# A fitted model's guesses for real and hypothetical materials

With ML-r²SCAN with HSE06 band edges, we obtain for an oxygen atom occupying a nitrogen lattice site (O$_{\mathrm{N}}$) in Si$_2$CN$_4$ (space group #41) (remark: further charges may be stable) a transition level ε(0/1−) measured from the VBM of 3.77 eV.
Calculations on N on Se's site in Cu2HfO2Se (space group C2/m) with ML-DFT-HSE06 (remark: further charges may be stable) yield a transition level ε(0/1−) measured from the VBM of 0.25 eV.
With ML-r²SCAN with HSE06 band edges, we obtain for a sulfur vacancy (V$_{\mathrm{S}}$) in AlScZnMgS$_5$ (space group #11) (remark: further charges may be stable) a transition level ε(0/1−) measured from the VBM of 2.64 eV.
Calculations on a silicon atom occupying a phosphorus lattice site (Si$_{\mathrm{P}}$) in magnesium phosphide (MgP$_2$) (space group #96) with ML-DFT-HSE06 (remark: further charges may be stable) yield a transition level ε(0/1−) measured from the VBM of 1.15 eV.
Calculations on a zinc-on-hafnium antisite (Zn$_{\mathrm{Hf}}$) in strontium zinc hafnium oxide (Sr$_3$ZnHfO$_6$) (space group #161) with ML-DFT-HSE06 (remark: further charges may be stable) yield a transition level ε(0/1−) measured from the VBM of 0.85 eV.
Calculations on Ga vacancy in AgZn2GaS4 (space group I-42m) with ML-DFT-HSE06 (remark: further charges may be stable) yield a transition level ε(0/1−) measured from the VBM of 1.14 eV.
Calculations on a carbon atom occupying a phosphorus lattice site (C$_{\mathrm{P}}$) in SrPTe$_3$ (space group #14) with ML-r²SCAN+rVV10 with HSE06 band edges (remark: further charges may be stable) yield a transition level ε(0/1−) measured from the VBM of 0.39 eV.
Calculations on a nickel atom occupying a magnesium lattice site (Ni$_{\mathrm{Mg}}$) in antifluorite Mg$_2$C with ML-DFT-HSE06 (remark: further charges may be stable) yield a transition level ε(0/1−) measured from the VBM of 0.80 eV.